Estimates, from a fitted model

For each compound: ML-estimated Debye temperature θ_D [K]; ML-estimated shear modulus [GPa]; ML-estimated volume per atom [Å^3]
Co1 Ge5 La1 Sr1 Y1, 304, 45.5, 21.5
EuSbPO, 227, 26.1, 22.0
Ca2Ni3Si5 (P4/mnc), 491, 65, 15.47
Cs2 Li1 Nb1 O4, 209, 12.8, 20.1
Ce2SbRu5, 212, 40.6, 18.38
Cl1 Er1 Se1, 197, 18.2, 27.9
Bi1 Co1 Dy1, 220, 42.0, 21.8
CrSb1.2As0.8, 318, 55, 19.80